Approximate values: calculated results with some random noise added.

Our approximate r2SCAN with HSE06 band edges estimate of the hole barrier for the InAlP2(110)–Lu interface (remark: this method failed a lab check: a barrier's change between two contacts on one III–V crystal; this method failed a lab check: a barrier's change between two nitrides or other such compounds on Si or Ge) is 1.8 eV.
The entry for MgRh on AlGaN2(000-1) (remark: this method failed its lab check) records the approximate r2SCAN with HSE06 band edges hole barrier as about 1.68 eV.
With approximate r2SCAN+rVV10 with HSE06 band edges, the hole barrier for monolayer PtSe2 on TaSe2 (remark: this method failed a lab check: a barrier's change between two contacts, against spectra) is about 0.33 eV.
With approximate r2SCAN+rVV10 with HSE06 band edges, the hole barrier for monolayer arsenene on Cd(10-10) (remark: this method failed a lab check: a barrier's change between two contacts, against spectra) is 2.0 eV.
Question: For the c-BN(001)–V2AlC interface (remark: this method failed its lab check), what is the hole barrier in approximate r2SCAN with HSE06 band edges? Answer: about 2.81 eV.
Estimated hole barrier for P-6m2 TaN(10-10) on I-42d AgGaS2(101) (remark: this method failed a lab check: a barrier's change between two metals on one substrate) (approximate r2SCAN+rVV10 with HSE06 band edges): about 0.55 eV.
Result for a-Sc0.6Si0.4O1.03N0.44 deposited on SiGe3 (remark: a learned potential made the glass; this method failed its lab check), approximate r2SCAN with hybrid band edges level, hole barrier: about 1.93 eV.
Property: hole barrier; system: a cubic Co2FeAl(110)/orthorhombic PbBi2S4(001) stack (remark: this method failed a lab check: a barrier's change between two metals on one substrate); approximate r2SCAN+rVV10 with HSE06 band edges value: 1.04 eV.
For a system consisting of a cubic LaBi(100)/cubic NaF(100) stack (remark: this method failed a lab check: a barrier's change between two metals on one substrate), the approximate r2SCAN+rVV10 with HSE06 band edges hole barrier is about 6.22 eV.
The hole barrier for Pm-3m NdCd(110) on P-3m1 SrZn2As2(0001) (remark: this method failed a lab check: a barrier's change between two metals on one substrate; 4f levels left out), according to approximate r2SCAN+rVV10 with HSE06 band edges, is about 0.6 eV.
Note that the approximate r2SCAN+rVV10 with HSE06 band edges hole barrier for monolayer HfS2 on Ti(11-20) (remark: the sheet didn't stay whole; this method failed a lab check: a barrier's change between two contacts, against spectra) is about 0.8 eV.
Using approximate r2SCAN with HSE06 band edges, we find that the hole barrier for Ni3Ga deposited on a-HfO2 (remark: a learned potential made the glass; doubtful) is about 3.9 eV.
We report the approximate r2SCAN with HSE06 band edges hole barrier for the GaN(0001)–YB2 interface (remark: this method failed its lab check) as 2.8 eV.
Approximate r2SCAN with HSE06 band edges hole barrier for Al3Re deposited on a-HfSiO4 (remark: a learned potential made the glass; doubtful): 4.74 eV.
In the approximate r2SCAN+rVV10 with HSE06 band edges description of a hexagonal Ru(0001)/orthorhombic Sb2Se3(100) stack (remark: this method failed a lab check: a barrier's change between two metals on one substrate), the hole barrier is about 0.19 eV.
We consider the AlGaN2(10-10)–TiB2 interface (remark: this method failed its lab check), for which the approximate r2SCAN with HSE06 band edges hole barrier is 2.47 eV.
Density functional theory with approximate r2SCAN with hybrid band edges puts the hole barrier for amorphous Hf0.6Be0.4O1.6 on GaN (remark: a learned potential made the glass) at 1.3 eV.
